formula & functional & remark & electron barrier [eV] \\
\hline
Zn2SnO4 (001) (Imma) [spinel (100)] contacted by NiGe (001) (Pnma), lattice match 3 & ML-r2SCAN+rVV10 with HSE06 band edges & this method failed a lab check & 0.13 \\
Na2S (111) (Fm-3m) contacted by PrPt2 (111) (Fd-3m) & ML-r2SCAN+rVV10 with HSE06 band edges & this method failed a lab check; 4f levels left out & 0.22 \\